Surrogate-model predictions

TaN(10-10) (P-62m)/trigonal Sc2C(10-10) by ML-predicted r²SCAN+rVV10 => work of separation 3.34 J/m²
hexagonal Ti(0001)/tetragonal Ta2Si(112) by ML-predicted r²SCAN+rVV10 => work of separation 4.83 J/m²
fcc Au(111)/tetragonal Zr3GeO8(101) by ML-predicted r²SCAN+rVV10 (remark: this method failed a lab check: work of separation) => work of separation 0.95 J/m²
orthorhombic K2Se3(100)/P-AuBr(001) by ML-predicted r²SCAN+rVV10 => work of separation 0.18 J/m²
pyrite-type RuSe2(100)/tetragonal PbTiO3(210) by ML-predicted r²SCAN+rVV10 => work of separation 0.96 J/m²
CrB-type TaB(001)/orthorhombic Cu3Sn(021) by ML-predicted r²SCAN+rVV10 => work of separation 3.63 J/m²
P63/mmc Ti(10-11) on I-42d CdSiAs2(110) by ML-predicted r²SCAN+rVV10 (remark: this method failed a lab check: work of separation) => work of separation 2.89 J/m²
P63mc ZnO(11-20) on R-3 CaPdF6(01-12) by ML-predicted r²SCAN+rVV10 => work of separation 1.01 J/m²